Surrogate-model predictions

ML-predicted HSE06 run on zinc-blende InP, O occupying one P site as a nearest neighbour of the Al_In substitutional defect (remark: shallow levels aren't counted) finished: ε(+1/0) − E_V = 1.22 eV
surrogate HSE06 run on low quartz (SiO2), complex of Ga on the O sublattice and a single Zn atom replacing Si at nearest-neighbour separation finished: binding energy of the -1 complex = 3.59 eV
estimated HSE06 run on hexagonal La2O3 (P-3m1), Sn on the La site beside Ca substituting for La (remark: shallow levels aren't counted) finished: transition level above valence band (+1/0) = 0.71 eV
surrogate HSE06 run on wurtzite AlN (P63mc), Mg_Al-O_i pair finished: defect-pair binding energy for Mg_Al(-1) + O_i(0) → Mg_Al–O_i(-1) = 0.4 eV
ML-HSE06 run on cuprite Cu2O, Cl on O's site next to Fe on Cu's site finished: complex binding energy with E_F at the conduction band's bottom = 0.31 eV
estimated hybrid DFT (HSE06) run on hafnon (HfSiO4), sodium in an interstitial position adjacent to vanadium in an interstitial position finished: E_bind (Fermi energy at mid-gap, positive if bound) = -0.16 eV
ML-estimated HSE06 run on corundum (Al2O3), Nb_Al-V_O pair finished: fixed-charge binding energy (q = -4) = 2.48 eV
ML-r2SCAN run on CdTe, Zr interstitial carrying total charge +3, zinc-blende finished: rate-limiting migration barrier = 1.35 eV
ML-HSE06 run on MgO (Fm-3m), H interstitial directly beside a single Ag atom replacing Mg finished: fixed-charge binding energy for Ag_Mg(+1) + H_i(+1) → Ag_Mg–H_i(+2) = -0.17 eV
ML-HSE06 run on m-HfO2, Sc on the Hf sublattice and N on the O sublattice on neighbouring sites finished: reaction energy gain for N_O(+5) + Sc_Hf(0) → N_O–Sc_Hf(+5) = 1.49 eV
estimated HSE06 run on 4H-SiC, complex of Al occupying one C site and the F_i defect at nearest-neighbour separation finished: defect-pair binding energy for Al_C(0) + F_i(+1) → Al_C–F_i(+1) = 2.01 eV
ML-predicted HSE06 run on zinc-blende ZnSe, Ge in place of one Zn atom next to substitutional P on the Zn sublattice (remark: shallow levels aren't counted) finished: transition level for +3/+1 relative to the VBM = 0.95 eV
ML-HSE06 run on zinc-blende ZnTe, I on Te's site next to a vacancy of Zn finished: complex binding energy, I_Te(+1) + v_Zn(-1) → I_Te–v_Zn(0) = 0.78 eV
ML-estimated HSE06 run on diamond cubic Si, Cd on Si's site next to a vacancy of Si finished: charge-conserving binding energy for Cd_Si(-1) + v_Si(-1) → Cd_Si–v_Si(-2) = 2.42 eV
ML-r2SCAN run on CaF2, Si_int [+2], fluorite-type finished: long-range migration barrier = 1.43 eV
ML-estimated HSE06 run on HfZrO4 (Pc), vacancy on the Hf sublattice in the first coordination shell of Re at a site normally held by Zr, an ordered alloy finished: stabilization energy of the pair in Re_Zr(-2) + v_Hf(-4) → Re_Zr–v_Hf(-6) = -0.82 eV